These calculated values have been blurred a little, so none is exact

* wurtzite GaN, Li-for-Ga substitution (Li_Ga): approximate HSE06 hybrid DFT transition level above valence band (0/-1) 0.43 eV
* monoclinic Ga₂O₃, Mg-Be pair (Mg_Ga–Be_Ga): approximate HSE06 hybrid DFT transition level above valence band (0/-1) 1.37 eV
* zincblende BN (F-43m), vanadium interstitial migration, q = +2, unpaired electrons: 3: approximate r2SCAN meta-GGA (remark: If the spin changes on the way, to 1 unpaired electrons, the barrier in r2SCAN could be as low as 1.42 eV; If the spin changes on the way, to 1 unpaired electrons, the barrier in HSE06 could be as low as 1.44 eV) migration barrier (in all three dimensions) 2.28 eV
* diamond cubic Si, Cr-In pair (Crᵢ–In_Si): approximate HSE06 hybrid DFT binding energy (positive if they attract) (between neutral defects) 1.39 eV
* ZB GaAs, vacancy-S pair (V_Ga–S_As): approximate HSE06 hybrid DFT (remark: v_Ga can rearrange into a lower defect) binding energy (positive if they attract) (between neutral defects) 1.83 eV
* monoclinic HfO2 (P21/c), C on O's site next to Ta on Hf's site: approximate HSE06 hybrid DFT (remark: the host may rearrange around C_O–Ta_Hf(+5); C_O–Ta_Hf(+5) may not be converged) transition level below conduction band (+5/+4) 3.92 eV
* wurtzite ZnO, In-Ag pair (In_Zn–Ag_Zn): approximate HSE06 hybrid DFT binding energy (positive if they attract) (Ag_Zn(-1) + In_Zn(+1) → Ag_Zn–In_Zn(0)) 0.58 eV
* α-Al2O3 (R-3c), Cl on O's site next to interstitial O: approximate HSE06 hybrid DFT binding energy (positive if they attract) (Cl_O(+1) + O_i(-2) → Cl_O–O_i(-1)) 0.97 eV
* 4H-SiC, vacancy-Ge pair (V_C–Ge_Si): approximate HSE06 hybrid DFT transition level above valence band (-1/-2) 3.17 eV
* Ge-I, N-C pair (N_Ge–C_Ge): approximate HSE06 hybrid DFT binding energy (positive if they attract) (Fermi level at the valence band's top) 0.49 eV
* CuAu-I ordered In₀.₅Ga₀.₅As, H-Sn pair (Hᵢ–Sn_In), an ordered alloy: approximate HSE06 hybrid DFT binding energy (positive if they attract) (Sn_In(+1) + H_i(+1) + 2 e⁻ → Sn_In–H_i(0)) -0.09 eV
* w-AlN, Ga-C pair (Ga_Al–C_N): approximate HSE06 hybrid DFT (remark: C_N–Ga_Al(+5) may not be converged; C_N(+5) may not be converged) binding energy (positive if they attract) (C_N(+5) + Ga_Al(0) → C_N–Ga_Al(+5)) 0.92 eV
* zincblende ZnSe (F-43m), V_Se-mediated N_Se diffusion, q = -1: approximate r2SCAN meta-GGA migration barrier (in all three dimensions) 3.01 eV
* InGaZnO4 (P2/m), Li on Zn's site next to Mg on Zn's site, an ordered alloy: approximate HSE06 hybrid DFT binding energy (positive if they attract) (Li_Zn(-1) + Mg_Zn(0) → Li_Zn–Mg_Zn(-1)) 0.22 eV
* TiO2 (P42/mnm), Cl migration by the vacancy mechanism, rutile, on O's site, paired with a vacancy of O, charge +3: approximate HSE06 hybrid DFT migration barrier (in all three dimensions) 1.65 eV
* zinc-blende SiGe (F-43m), B on Ge's site next to interstitial H, an ordered alloy: approximate HSE06 hybrid DFT binding energy (positive if they attract) (between neutral defects) 1.84 eV
* hexagonal La₂O₃, vacancy-Hf pair (V_La–Hf_La): approximate HSE06 hybrid DFT (remark: Hf_La–v_La(-4) may not be converged) binding energy (positive if they attract) (Fermi level at the conduction band's bottom) 0.01 eV
* ordered Hf₀.₅Zr₀.₅O₂ (Pc), Y-N pair (Y_Zr–N_O), an ordered alloy: approximate HSE06 hybrid DFT binding energy (positive if they attract) (between neutral defects) 1.9 eV
* bixbyite In₂O₃, W-N pair (W_In–N_O): approximate HSE06 hybrid DFT binding energy (positive if they attract) (N_O(+1) + W_In(+3) → N_O–W_In(+4)) -0.32 eV
* C (Fd-3m), Ge migration by the vacancy mechanism, diamond-cubic, on C's site, paired with a vacancy of C, charge -2: approximate r2SCAN meta-GGA migration barrier (in all three dimensions) 7.92 eV
* zincblende InP (F-43m), In vacancy (V_In): approximate HSE06 hybrid DFT (remark: v_In can rearrange into a lower defect) transition level above valence band (-2/-3) 1.14 eV